Surrogate-model predictions

1. zinc-blende InP, Ge on In's site next to Hf on In's site: surrogate HSE06 defect-pair binding energy for Ge_In(+1) + Hf_In(+1) → Ge_In–Hf_In(+2) -0.29 eV